Properties predicted by machine learning for possibly hypothetical materials (not first-principles results)

compound & theory & unrelaxed work of separation [J/m²] \\
\hline
ML GeS contacted by VS$_{2}$ & ML-r²SCAN+rVV10 & 0.35 \\
ML α-In$_{2}$Se$_{3}$ (octahedral In down) contacted by PdTe$_{2}$ & ML-r²SCAN+rVV10 & 0.33 \\
monolayer BiOBr on Ti3C2Cl2 & ML-r²SCAN+rVV10 & 0.22 \\
ML MoSi$_{2}$N$_{4}$ contacted by Ga(010) & ML-r²SCAN+rVV10 & 0.25 \\
ML BiOCl contacted by HfSiS & ML-r²SCAN+rVV10 & 0.23 \\
ML ZrS$_{3}$ contacted by Co(10$\bar{1}$0) & ML-r²SCAN+rVV10 & 3.31 \\
monolayer h-BN on Ir(110) & ML-r²SCAN+rVV10 & 1.02 \\
ML MoTe$_{2}$ contacted by Pb(110) & ML-r²SCAN+rVV10 & 0.43 \\
monolayer HfS2 on Pt3Sn(111) & ML-r²SCAN+rVV10 & 0.82 \\
monolayer α-In2Se3 (tetrahedral In down) on HfTe2 & ML-r²SCAN+rVV10 & 0.26 \\
ML PbI$_{2}$ contacted by Ta$_{2}$Se & ML-r²SCAN+rVV10 & 0.22 \\
ML GeS contacted by Au(111) & ML-r²SCAN+rVV10 & 0.82 \\
monolayer PdSe2 on Pb(110) & ML-r²SCAN+rVV10 & 0.53 \\
ML PtS$_{2}$ contacted by TiTe$_{2}$ & ML-r²SCAN+rVV10 & 0.27 \\
ML ZrNCl contacted by TiC(100) & ML-r²SCAN+rVV10 & 0.37 \\
monolayer MoSi2N4 on VS2 & ML-r²SCAN+rVV10 & 0.32 \\
ML antimonene contacted by Pd(110) & ML-r²SCAN+rVV10 & 3.13 \\
monolayer PdS2 on Cu3Au(111) & ML-r²SCAN+rVV10 & 1.02 \\
ML α-In$_{2}$Se$_{3}$ (tetrahedral In down) contacted by Pd(100) & ML-r²SCAN+rVV10 & 1.85 \\
ML HfSe$_{2}$ contacted by Au(110) & ML-r²SCAN+rVV10 & 0.74 \\
ML PtTe$_{2}$ contacted by NiTe$_{2}$ & ML-r²SCAN+rVV10 & 0.40 \\
monolayer α-In2Se3 (tetrahedral In down) on Rh(110) & ML-r²SCAN+rVV10 & 2.82 \\
ML GaSe contacted by Ti$_{3}$C$_{2}$Cl$_{2}$ & ML-r²SCAN+rVV10 & 0.23 \\
ML PdSe$_{2}$ contacted by IrTe$_{2}$ & ML-r²SCAN+rVV10 & 0.33 \\